# Output of a DFT surrogate for materials that may not exist (not calculations)

P6/mmm YSi2(10-10) on P4/mbm RbAlF4(001) by ML-r2SCAN+rVV10 (remark: this method failed a lab check) → work of separation per unit area 0.16 J/m2
1L TiS3 supported on Ir (111) by ML-r2SCAN+rVV10 → work per unit area to rigidly separate the interface 2.11 J/m2
Cu2 Ga2 La1 Pd1 [Cmmm, #65] by ML-DFT-r2SCAN → plasma energy ħω_p 5.14 eV
Ag2 Cd1 Ge1 Se3 Te1 [Cm, #8], Ag monovacancy, under the most favorable growth conditions for the defect by ML-r2SCAN+rVV10 with HSE06 band edges (remark: further charges may be stable) → formation energy for EF in the middle of the band gap 0.19 eV
Ag8 Ni1 O6 [P6_3cm, #185] by ML-r2SCAN+U (remark: without LO-TO splitting) → highest Γ-point phonon frequency 578 cm⁻¹
Ni3PtSe4 [P-43m] by ML-DFT-r2SCAN → shear modulus G 18.9 GPa
Be3Pt on amorphous Al2O3 by ML-DFT-r2SCAN (remark: a learned potential made the glass) → unrelaxed Wad 2.92 J/m2
(201)-oriented B2 Mo3 surface [P4/mbm, #127] by ML-RPBE → H adsorption energy (RPBE) -0.69 eV